A fitted model's guesses for materials that may not exist

crystal; functional; n-type SBH [eV]
Ca(111) on LiYF4(112) (scheelite structure); ML-r2SCAN+rVV10 with HSE06 band edges; 2.3
CuAu(101) deposited on MgWO4(010) (wolframite type); ML-r2SCAN+rVV10 with HSE06 band edges; 1.2
Pd(001) on GaN(11−20) (wurtzite structure); ML-r2SCAN+rVV10 with HSE06 band edges; 1.6
NiAl(110) on Al2O3(0001) (corundum structure); ML-r2SCAN+rVV10 with HSE06 band edges; 4.8
Al3Sc(111) deposited on YF3(111) (β-YF3 type); ML-r2SCAN+rVV10 with HSE06 band edges; 3.4
W(110) deposited on PbO(001) (litharge type); ML-r2SCAN+rVV10 with HSE06 band edges; 0.6
Sb(0001) deposited on ScPO4(100) (zircon type); ML-r2SCAN+rVV10 with HSE06 band edges; 2.1
CuAu(101) deposited on BaO-terminated BaZrO3(001) (cubic perovskite type); ML-r2SCAN+rVV10 with HSE06 band edges; 2.3
Rh(111) deposited on Y2SiO5(001) (X2 oxyorthosilicate type); ML-r2SCAN+rVV10 with HSE06 band edges; 3.7
TiN(001) deposited on KCl(001) (rock salt type); ML-r2SCAN+rVV10 with HSE06 band edges; 1.7
Tl(0001) deposited on LaScO3(010) (orthorhombic perovskite type); ML-r2SCAN+rVV10 with HSE06 band edges; 2.6
Pd(111) deposited on TiO2(101) (anatase structure); ML-r2SCAN+rVV10 with HSE06 band edges; 0.5
Pt(001) deposited on LaInO3(010) (orthorhombic perovskite type); ML-r2SCAN+rVV10 with HSE06 band edges; 2.4
Zr(0001) deposited on ZrO2(001) (baddeleyite structure); ML-r2SCAN+rVV10 with HSE06 band edges; 0.9
Ag(001) deposited on NaF(110) (rock salt type); ML-r2SCAN+rVV10 with HSE06 band edges; 3.7
Cu(001) deposited on Mg2SiO4(100) (olivine type); ML-r2SCAN+rVV10 with HSE06 band edges; 3.3